According to ML-r2SCAN+rVV10, cubic CdS(110) on top of SrCaSi(001) (remark: this method failed a lab check) has an ideal work of separation of 1.42 J m⁻².
At the ML-r2SCAN+rVV10 level, HfTe5(010) on top of Cr2AlC(10-10), fit 3 (remark: this method failed a lab check) shows an ideal work of separation of 0.64 J m⁻².